Estimated by a model fitted to DFT

We ran ML-predicted HSE06 on the Lu-on-Hf substitution as a nearest neighbour of Sr on the Hf sublattice in polar orthorhombic HfO2 in Pca21 (remark: shallow levels aren't counted) and found that its ε(0/-1) measured down from the conduction band edge is 5.19 eV.